Learned estimates of DFT results for materials that may not exist:

With ML-HSE06, we obtain for Cs<sub>4</sub>Na<sub>8</sub>Rh<sub>3</sub>O<sub>15</sub> [I4] an estimated band gap of 1.37 eV. Calculations on Ti<sub>7</sub>Se<sub>4</sub> [C2/m] with ML-HSE06 yield an estimated band gap of 0.00 eV. Calculations on BiGaO3 [R-3] with ML-HSE06 yield an estimated band gap of 4.13 eV. With ML-HSE06, we obtain for Ca(OH)F [P6<sub>3</sub>mc] an estimated band gap of 7.09 eV.